Surrogate-model predictions for real and hypothetical materials:

* Rb2KNaBr4 in P2/m, No. 10: ML-r2SCAN+SOC conduction spin splitting 0.0 meV